Rough figures, taken from calculations and perturbed at random

| crystal | space group | case | method | remark | result |
|---|---|---|---|---|---|
| ZrSiO4 | I41/amd | Y_Zr substitutional defect adjacent to the F-on-O substitution | approximate HSE06 | the host may rearrange around F_O–Y_Zr(-2); the host may rearrange around F_O(-1) | binding energy with the Fermi level at the host's own trapped electron's level -0.31 eV |
| orthorhombic Si2N2O | - | complex of C on the N sublattice and a vacancy on the N sublattice at nearest-neighbour separation | approximate HSE06 | C_N–v_N(0) can rearrange into a lower defect; C_N–v_N can rearrange into a lower defect; v_N can rearrange into a lower defect | binding energy (positive if they attract) (C_N(-1) + v_N(+1) → C_N–v_N(0)) 1.3 eV |
| hafnon, HfSiO4 | - | N_O-V_O pair | approximate HSE06 | the host may rearrange around N_O–v_O(+6); N_O–v_O(+6) may not be converged | energy lowering upon pairing, N_O(+4) + v_O(+2) → N_O–v_O(+6) -1.76 eV |
| alpha-quartz SiO2 | P3221 | B-on-Si substitution paired with interstitial F at nearest-neighbour distance | approximate HSE06 | B_Si–F_i(0) can rearrange into a lower defect; B_Si–F_i can rearrange into a lower defect; F_i(+1) can rearrange into a lower defect; F_i can rearrange into a lower defect | binding energy (positive if they attract) (Fermi level at the valence band's top) 1.75 eV |
| alpha-Ge | - | V_Ge-F_i complex | approximate HSE06 | - | pair binding energy (v_Ge(0) + F_i(+1) → v_Ge–F_i(+1)) 1.77 eV |
| fluorite CeO2 | - | V_O defect and Sc on the Ce sublattice on neighbouring sites | approximate HSE06 | a lower state of Sc_Ce–v_O(0) may be missing; a lower state of v_O(0) may be missing | neutral complex dissociation energy 2.59 eV |
| bulk 2H-WS2 | - | 1NN complex of N occupying one S site with a single C atom replacing S | approximate HSE06 | - | charge-neutral pair binding energy 0.73 eV |
| hexagonal La2O3 | P-3m1 | H interstitial beside Ge on the La site | approximate HSE06 | - | charge-conserving binding energy for Ge_La(+1) + H_i(+1) → Ge_La–H_i(+2) 0.21 eV |